{"formula": "BiS2 (bismuth disulfide)", "sg": "P-1", "case": "at 300 K", "xc": "ML-r2SCAN+rVV10", "median mean free path of heat-carrying phonons [nm]": 21}